These calculated values have been blurred a little, so none is exact

crystal, space group, case, functional, result
quartz (SiO2), P3221, 1NN complex of interstitial Na with one B atom in place of a host Si atom, approximate HSE06, transition level above valence band (+1/0) 0.98 eV
wurtzite GaN, -, P atom occupying a N site beside As substituting for N, approximate HSE06, transition level above valence band (+2/+1) 0.66 eV